The (121) surface of LaGaO3 (lanthanum gallium oxide) in No. 62 (from the bulk band edges) was studied in ML-r2SCAN+U, where its E_vac − E_VBM equals 6.86 eV. Within ML-r2SCAN+U, Ba2O8ScTl3 in No. 123 is found to have a ΔEf of -2.00 eV per atom. The (105) surface of In3Te2Y in No. 71 was studied in ML-RPBE, where its surface formation energy equals 0.16 J m⁻². Within ML-r2SCAN, the (102) surface of AgCrHfSe4 in No. 4 (from the bulk band edges) is found to have an E_vac − E_VBM of 5.51 eV. Ge52Te48 glass was studied in ML-r2SCAN+rVV10 (remark: a learned potential made the glass), where its Young's modulus of elasticity equals 31.3 GPa. Pt3Ni on amorphous SiO2 was studied in ML-r2SCAN (remark: a learned potential made the glass; this method failed a lab check), where its effective workfunction Φ_eff equals 5.01 eV. TaPd2 on 3C-SiC(110) was studied in ML-r2SCAN with HSE06 band edges (remark: this method failed a lab check), where its Schottky barrier to the conduction band equals 0.63 eV. The P_S defect in IrSSi in No. 14 was studied in ML-r2SCAN with HSE06 band edges (remark: further charges may be stable), where its ε(1+/0) − Ev equals 0.21 eV. F5Hg in No. 74 was studied in ML-r2SCAN+rVV10, where its electron effective mass equals 3.2 m0. amorphous As28Te41S31 was studied in ML-r2SCAN+rVV10 (remark: a learned potential made the glass), where its ΔEf equals 0.04 eV per atom. Within ML-HSE06 + SOC, the In0.875Ga0.125As/AlP interface grown on InP(001) (remark: this method failed a lab check) is found to have an Ec(AlP) - Ec(In0.875Ga0.125As) of 0.42 eV. Within ML-r2SCAN+rVV10 with HSE06 band edges, F-43m TbNiSb(110) on P2/c GdTaO4(001) (remark: 4f levels left out) is found to have an Ev(TbNiSb) - Ev(GdTaO4) of 4.47 eV. Sn on Bi's site in SmNiBi in F-43m was studied in ML-r2SCAN with HSE06 band edges (remark: further charges may be stable; 4f levels left out), where its ε(0/1−) − Ev equals 0.01 eV. Within ML-r2SCAN, largely disordered Al3Y/amorphous HfSiO4 (remark: a learned potential made the glass) is found to have a work of adhesion Wad for rigid separation of 1.90 J m⁻². Pd(001) deposited on B-type pentoxide-type Ta2O5(111) was studied in ML-r2SCAN+rVV10 (remark: this method failed a lab check), where its work of separation (WoS) equals 1.13 J m⁻². P-4m2 Si3Ge(112) [diamond structure (110)] on Pm-3m VTc(110) was studied in ML-r2SCAN+rVV10 (remark: this method failed a lab check), where its work of interfacial separation equals 4.00 J m⁻². Within ML-r2SCAN+rVV10, Bi3TeI3F4 in P3m1 is found to have a ΔEf of -1.45 eV per atom. amorphous Se53Zn28B11W8 oxide was studied in ML-r2SCAN+rVV10 (remark: a learned potential made the glass), where its gravimetric density equals 4.51 g/cm3. BiBrCdSe2 in No. 62 was studied in ML-r2SCAN+rVV10 (remark: without LO-TO splitting), where its highest phonon wavenumber at q = 0 (without LO–TO splitting) equals 205 cm^-1. Within ML-r2SCAN, COTi3 in No. 63 is found to have a G-modulus of 125 GPa. Within ML-r2SCAN, a dilute Fe dopant in fcc elemental gallium is found to have a heat of solution ΔH_sol from the pure element of 0.26 eV. A dilute Y solute in Mg in P63/mmc was studied in ML-r2SCAN, where its heat of solution ΔH_sol from the pure element equals 0.15 eV. W2Mo5Cr in P2/m was studied in ML-r2SCAN, from the Fermi surface, where its mean plasma frequency equals 5.96 eV. Within ML-r2SCAN, Re dissolved in Mo at 400 K is found to have a ΔG_seg (bulk → GB) of -0.37 eV.